Within ML-r²SCAN, BaCoRuGa2 (P4mm) is found to have a modulus of elasticity of 70 GPa.

Within ML-r²SCAN, CaRh2Ga3 (Cmcm) is found to have a product of resistivity and electron mean free path along the least favourable axis of 22.9 ×10⁻¹⁶ Ω m².

Ta2Ti9B4N8 (P-3m1) was studied in ML-r²SCAN, where its N(EF) with SOC equals 0.307 per eV per atom.

ordered CaGe0.75Si0.25 (Pmm2) was studied in ML-r²SCAN, where its DOS(EF) equals 0.329 per eV per atom.

Within ML-r²SCAN+U, SrCo2Nb2O8 (Pnma) is found to have an elastic tensor component C12 of 72 GPa.

Within ML-r²SCAN, Fe25Pt6GeN8 (Pm-3m) is found to have a Poisson's ratio ν of 0.337.

Mn2CuB2 (P4/mbm) was studied in ML-r²SCAN, where its ε2^inter(1.25 eV) equals 29.4.

Within ML-r²SCAN+U, CoB4O7 (Cmcm) is found to have a largest local spin moment inside an integration sphere of 2.66 μB.

Sr2Ga2GeO7 (P2_1) was studied in ML-r²SCAN, where its conduction-band Fröhlich electron–phonon coupling constant equals 2.19.

BaMg7ZnAs3P5 (P2_1) was studied in ML-r²SCAN and r²SCAN+rVV10, where its ionic dielectric constant ε_ion equals 6.5.

Within ML-r²SCAN shifted to the HSE06 gap, Ac2ZrO5 (P6_3mc) is found to have an ordinary index no at 589 nm (E ⊥ c) of 2.02.

Within ML-r²SCAN+rVV10, the molybdenum disilicide-type MoSi2(110)–Nb(110) interface (remark: this method failed a lab check) is found to have a W_adh (upper limit 2 × metal surface energy) of 4.62 J/m2.